Crystal, Functional, Predicted Eg(second layer) [eV]
"InxGa1−xAs (x = 0.5625)–Cd0.375Mg0.625S0.4375Se0.5625 heterointerface, pseudomorphic on InP(001)", ML-HSE06 + spin-orbit coupling, 2.8
"ZnxCd1−xSe (x = 0.5625)–In0.4375Al0.5625As0.8125Sb0.1875 heterointerface, pseudomorphic on In0.875Ga0.125P(001)", ML-HSE06 + spin-orbit coupling, 1.3
"GaAs1−xSbx (x = 0.5625)–InAs1−xPx (x = 0.9375) heterointerface, pseudomorphic on InP(001)", ML-HSE06 + spin-orbit coupling, 1.3
"AlxGa1−xN (x = 0.1875)–CdxZn1−xO (x = 0.0625) heterointerface, pseudomorphic on GaN(0001)", ML-HSE06 + spin-orbit coupling, 2.3
"Si0.59375Ge0.28125Sn0.125–Si heterointerface, pseudomorphic on Si0.75Ge0.25(001)", ML-HSE06 + spin-orbit coupling, 1.0
GaP0.5625Sb0.4375/GaSb on GaSb(001), ML-HSE06 + spin-orbit coupling, 0.59
GaAs0.25Sb0.75/InP on InP(001), ML-HSE06 + spin-orbit coupling, 1.4
"In0.1875Al0.0625Ga0.75As–Al0.25In0.75As0.0625P0.9375 heterointerface, pseudomorphic on In0.6875Ga0.3125P(001)", ML-HSE06 + spin-orbit coupling, 1.9
"Si1−xGex (x = 0.5625)–InxAl1−xP (x = 0.3125) heterointerface, pseudomorphic on Si0.25Ge0.75(001)", ML-HSE06 + spin-orbit coupling, 2.0
"InxGa1−xSb (x = 0.125)–AlAs1−xSbx (x = 0.75) heterointerface, pseudomorphic on InAs(001)", ML-HSE06 + spin-orbit coupling, 1.4
"InxGa1−xAs (x = 0.4375)–Si heterointerface, pseudomorphic on GaAs(001)", ML-HSE06 + spin-orbit coupling, 0.8
"ZnxMg1−xSe (x = 0.875)–In0.4375Ga0.5625As0.8125P0.1875 heterointerface, pseudomorphic on InAs(110)", ML-HSE06 + spin-orbit coupling, 0.33
"MgS1−xSex (x = 0.9375)–InxAl1−xAs (x = 0.375) heterointerface, pseudomorphic on InP(001)", ML-HSE06 + spin-orbit coupling, 1.6
In0.75Al0.0625Ga0.1875P/In0.625Ga0.375As0.75Sb0.25 on GaAs(001), ML-HSE06 + spin-orbit coupling, 0.28
"GaSb–In0.3125Al0.6875As0.125P0.875 heterointerface, pseudomorphic on GaAs(001)", ML-HSE06 + spin-orbit coupling, 2.1
"InxGa1−xAs (x = 0.25)–InxAl1−xP (x = 0.75) heterointerface, pseudomorphic on Ge(110)", ML-HSE06 + spin-orbit coupling, 1.9
"In0.5625Al0.1875Ga0.25P–ZnSe heterointerface, pseudomorphic on ZnS0.5Te0.5(110)", ML-HSE06 + spin-orbit coupling, 2.2
InP/In0.6875Al0.3125As0.5P0.5 on InP(001), ML-HSE06 + spin-orbit coupling, 1.5
"InxGa1−xAs (x = 0.6875)–Ge heterointerface, pseudomorphic on In0.3125Al0.6875As(001)", ML-HSE06 + spin-orbit coupling, 0.42
In0.6875Ga0.3125As/Si0.375Ge0.625 on GaAs(001), ML-HSE06 + spin-orbit coupling, 0.9
AlSb/In0.875Al0.125As0.5625Sb0.4375 on GaSb(001), ML-HSE06 + spin-orbit coupling, 0.28
"InxGa1−xP (x = 0.375)–Al0.6875Ga0.3125As0.875P0.125 heterointerface, pseudomorphic on InP(110)", ML-HSE06 + spin-orbit coupling, 1.5
"HgxMg1−xSe (x = 0.1875)–In0.75Ga0.25As0.875P0.125 heterointerface, pseudomorphic on InP(001)", ML-HSE06 + spin-orbit coupling, 0.58
"InAs1−xPx (x = 0.5)–Al0.1875Ga0.8125As0.625Sb0.375 heterointerface, pseudomorphic on GaAs(001)", ML-HSE06 + spin-orbit coupling, 1.1
"InAs–AlP1−xSbx (x = 0.8125) heterointerface, pseudomorphic on GaSb(001)", ML-HSE06 + spin-orbit coupling, 1.3
"InxAl1−xAs (x = 0.5625)–AlxGa1−xP (x = 0.375) heterointerface, pseudomorphic on GaP(001)", ML-HSE06 + spin-orbit coupling, 2.2
"GaSb–AlxGa1−xSb (x = 0.4375) heterointerface, pseudomorphic on InP(001)", ML-HSE06 + spin-orbit coupling, 0.9
"Ge–Si1−xGex (x = 0.21875) heterointerface, pseudomorphic on In0.875Al0.125P(110)", ML-HSE06 + spin-orbit coupling, 0.53
"ZnSe–ZnSe1−xTex (x = 0.1875) heterointerface, pseudomorphic on InP(001)", ML-HSE06 + spin-orbit coupling, 1.8
"In0.375Ga0.625As0.8125Sb0.1875–In0.8125Ga0.1875As0.5Sb0.5 heterointerface, pseudomorphic on GaSb(001)", ML-HSE06 + spin-orbit coupling, 0.15
"Si1−xGex (x = 0.15625)–InxGa1−xP (x = 0.5) heterointerface, pseudomorphic on Si0.5Ge0.5(001)", ML-HSE06 + spin-orbit coupling, 1.8
InAs/In0.25Al0.375Ga0.375As0.25Sb0.75 on In0.75Al0.25As(001), ML-HSE06 + spin-orbit coupling, 0.9